Estimated by a model fitted to DFT

Formula; Symmetry; System; Method; Remark; Result
BeO; P63mc; Pd migration by the interstitial mechanism, wurtzite, charge +2; ML-estimated HSE06; -; migration barrier 1.56 eV
zircon-type ZrSiO4; -; Lu at the Zr position next to an interstitial N atom; surrogate HSE06; shallow levels aren't counted; (+1/0) thermodynamic transition level above the valence band edge 2.22 eV
wurtzite GaN; P63mc; Sn on Ga's site next to interstitial Fe; ML-predicted HSE06; shallow levels aren't counted; (+2/+1) thermodynamic transition level above the valence band edge 2.04 eV
m-HfO2; -; Si at the Hf position next to Te at the O position; surrogate HSE06; -; E_bind (Fermi level at the host's own trapped hole's level, positive means attraction) 2.25 eV
4H-SiC; -; B at the Si position next to Y at the Si position; ML-estimated HSE06; -; E_bind ((B_Si–Y_Si)[-2] formed from B_Si[-1] + Y_Si[-1], positive means attraction) -0.14 eV
zircon-type HfSiO4; -; P at the Si position next to W at the Si position; ML-estimated HSE06; shallow levels aren't counted; (+1/-1) thermodynamic transition level above the valence band edge 5.43 eV
GaAs; -; As on the Ga site next to an interstitial Na atom; estimated HSE06; -; E_bind (E_F = E_v + E_g/2, positive means attraction) 0.14 eV
AlN; -; Ge at the Al position next to an interstitial Na atom; estimated HSE06; shallow levels aren't counted; (+2/0) thermodynamic transition level above the valence band edge 3.94 eV
baddeleyite (ZrO2); -; Sr at the Zr position next to a native O interstitial; ML-predicted HSE06; shallow levels aren't counted; (+1/0) thermodynamic transition level above the valence band edge 0.82 eV
diamond (C); -; P on a lattice site next to an interstitial Cr atom; ML-estimated HSE06; -; E_bind ((P_C–Cr_i)[-1] formed from P_C[0] + Cr_i[-1], positive means attraction) 2.84 eV
2H-WSe2; -; Be at the W position next to N at the Se position; estimated HSE06; -; E_bind ((Be_W–N_Se)[-2] formed from Be_W[-1] + N_Se[-1], positive means attraction) -0.24 eV
ZnSe; -; O at the Se position next to an interstitial Co atom; ML-estimated HSE06; -; E_bind ((O_Se–Co_i)[+1] formed from O_Se[0] + Co_i[+1], positive means attraction) 0.25 eV
MgO; Fm-3m; interstitial C next to interstitial vanadium (V, which isn't a vacancy); estimated HSE06; shallow levels aren't counted; (0/-1) thermodynamic transition level above the valence band edge 5.11 eV
cubic Y2O3; Ia-3, no. 206; interstitial Na atom next to an interstitial Ni atom; ML-estimated HSE06; -; E_bind ((Na_i–Ni_i)[0] formed from Na_i[+1] + Ni_i[-1], positive means attraction) 0.47 eV
Si; -; Au on a lattice site next to an interstitial Cl atom; ML-estimated HSE06; shallow levels aren't counted; (+1/0) thermodynamic transition level below the conduction band edge 0.86 eV
hexagonal La2O3; P-3m1, no. 164; Na at the La position next to Sn at the La position; surrogate HSE06; shallow levels aren't counted; (-3/-5) thermodynamic transition level above the valence band edge 5.11 eV
ZnO; -; C at the Zn position next to In at the Zn position; surrogate HSE06; -; E_bind ((C_Zn–In_Zn)[+1] formed from C_Zn[0] + In_Zn[+1], positive means attraction) 0.49 eV
InP; -; Ga at the P position next to Ga at the P position; ML-estimated HSE06; -; E_bind (neutral defects, positive means attraction) 0.85 eV
h-BN; P63/mmc; Ga on B's site next to Sn on B's site; estimated HSE06; -; E_bind ((Ga_B–Sn_B)[-2] formed from Ga_B[-1] + Sn_B[-1], positive means attraction) 0.03 eV
beta-Si3N4; -; Mg at the Si position next to S at the N position; ML-predicted HSE06; -; E_bind ((Mg_Si–S_N)[-1] formed from Mg_Si[-2] + S_N[+1], positive means attraction) 1.84 eV
Si2N2O; Cmc2_1, no. 36; Cl at the O position next to Ta at the Si position; estimated HSE06; shallow levels aren't counted; (+1/0) thermodynamic transition level below the conduction band edge 3.2 eV
β-Ga2O3; C2/m, no. 12; Zn at the Ga position next to an interstitial Cl atom; estimated HSE06; shallow levels aren't counted; (+1/0) thermodynamic transition level above the valence band edge 0.65 eV
HfZrO4; Pc; Ca on Hf's site next to interstitial Hf, an ordered alloy; ML-HSE06; -; E_bind ((Ca_Hf–Hf_i)[-4] formed from Ca_Hf[-2] + Hf_i[-2], positive means attraction) -0.08 eV
low quartz (SiO2); -; Zn at the Si position next to a missing O atom; surrogate HSE06; shallow levels aren't counted; (-1/-2) thermodynamic transition level above the valence band edge 5.16 eV